indium monoantimonide (InSb) (P6_3mc), In interstitial by ML-DD-RSH-CAM (remark: further charges may be stable) → transition level above valence band (+1/0) 0.4 eV
strontium indium gallium nitride (SrInGaN8) (Pna2_1), N-site vacancy by ML-r²SCAN with HSE06 band edges (remark: further charges may be stable) → transition level above valence band (+1/0) 2.4 eV
CuScSnSe2S (Cmcm), Ta on the Sc site by ML-DFT-HSE06 (remark: further charges may be stable) → transition level above valence band (+1/0) 0.9 eV
Mg3BeZn8Hg4S16 (I-42d), Al on the Zn site by ML-r²SCAN with HSE06 band edges (remark: further charges may be stable) → transition level above valence band (+1/0) 2.6 eV
zinc germanium diarsenide (ZnGeAs2) (I-42d), Tm on the Zn site by ML-DFT-HSE06 (remark: further charges may be stable; 4f levels left out) → transition level above valence band (+1/0) 1.0 eV
praseodymium oxide bromide (PrOBr) (P4/nmm), Cl on the O site by ML-DFT-HSE06 (remark: further charges may be stable; 4f levels left out) → transition level above valence band (+1/0) 5.3 eV
cadmium(II) telluride (CdTe) (P6_3mc), Y on the Cd site by ML-DFT-HSE06 (remark: further charges may be stable) → transition level above valence band (+1/0) 1.6 eV
barium zinc selenide (BaZn3Se4) (I-42m), Pm on the Zn site by ML-DFT-HSE06 (remark: further charges may be stable; 4f levels left out) → transition level above valence band (+1/0) 2.1 eV
Tl2EuP4O12 (Fmm2), O vacancy by ML-r²SCAN with HSE06 band edges (remark: further charges may be stable) → transition level above valence band (+1/0) 0.5 eV
calcium gallium arsenide (Ca5Ga2As6) (Pbam), Si on the As site by ML-DFT-HSE06 (remark: further charges may be stable) → transition level above valence band (+1/0) 0.0 eV
ZnSc3InGa4TiO15 (C2/m), As on O's site by ML-r²SCAN with HSE06 band edges (remark: further charges may be stable) → transition level above valence band (+1/0) 2.7 eV
BO2 (Pca21), interstitial O by ML-r²SCAN with HSE06 band edges (remark: further charges may be stable) → transition level above valence band (+1/0) 1.3 eV
chromium disilicide (CrSi2) (P6_222), P on the Si site by ML-DFT-HSE06 (remark: further charges may be stable) → transition level above valence band (+1/0) 1.1 eV
PtS2 (R-3m), interstitial Pt by ML-r²SCAN+rVV10 with HSE06 band edges (remark: further charges may be stable) → transition level above valence band (+1/0) 0.8 eV
SnTe3O8 (Ia-3), W on Te's site by ML-DFT-HSE06 (remark: further charges may be stable) → transition level above valence band (+1/0) 3.1 eV
AuGeAs (C2), interstitial H atom by ML-DFT-HSE06 (remark: further charges may be stable) → transition level above valence band (+1/0) 0.4 eV
silver sesquioxide (Ag2O3) (Fdd2), Cl on the O site by ML-r²SCAN with HSE06 band edges (remark: further charges may be stable) → transition level above valence band (+1/0) 1.6 eV
calcium magnesium tungstate (Ca2MgWO6) (Fm-3m), interstitial H atom by ML-r²SCAN with HSE06 band edges (remark: further charges may be stable) → transition level above valence band (+1/0) 3.7 eV
calcium dioxide (CaO2) (C2/c), S on the O site by ML-r²SCAN with HSE06 band edges (remark: further charges may be stable) → transition level above valence band (+1/0) 1.2 eV
Zn3SeS2 (Imm2), P on S's site by ML-DFT-HSE06 (remark: further charges may be stable) → transition level above valence band (+1/0) 0.2 eV
MgCd3Se4 (P-43m), Nd on Cd's site by ML-DFT-HSE06 (remark: further charges may be stable; 4f levels left out) → transition level above valence band (+1/0) 2.1 eV
Sr3Ge2As4 (P2_1/c), As-site vacancy by ML-DD-RSH-CAM (remark: further charges may be stable) → transition level above valence band (+1/0) 1.4 eV
Ga8Cl3F21 (Pban), F-site vacancy by ML-DD-RSH-CAM (remark: further charges may be stable) → transition level above valence band (+1/0) 6.4 eV
strontium gallate (SrGa2O4) (Pna2_1), La on the Sr site by ML-DFT-HSE06 (remark: further charges may be stable) → transition level above valence band (+1/0) 4.8 eV